Surrogate-model predictions

[ML-estimated r²SCAN+rVV10] tetragonal TiH2(101)/rhombohedral MoB2(10-11): work of separation = 3.4 J/m²
[ML-estimated r²SCAN+rVV10] tetragonal CuAu(110)/monoclinic ZrSe3(001) (remark: this method failed a lab check: work of separation): work of separation = 1 J/m²
[ML-estimated r²SCAN+rVV10] ζ-Fe2N-type W2C(010)/cubic LuMg(110): work of separation = 4 J/m²
[ML-estimated r²SCAN+rVV10] hexagonal Zr3Al3C5(0001)/face-centered cubic Ag(100): work of separation = 2.4 J/m²
[ML-estimated r²SCAN+rVV10] Pm-3m LaSn3(100) on Fm-3m Ag(111): work of separation = 1.6 J/m²
[ML-estimated r²SCAN+rVV10] I4/mmm WSi2(101) on Pm-3m SrZrO3(100) (remark: this method failed a lab check: work of separation): work of separation = 1.9 J/m²
[ML-estimated r²SCAN+rVV10] orthorhombic SnWO4(010)/cubic C(111): work of separation = 1.3 J/m²
[ML-estimated r²SCAN+rVV10] orthorhombic Pd3Te2(010)/cubic BaO(100) (remark: this method failed a lab check: work of separation): work of separation = 1.1 J/m²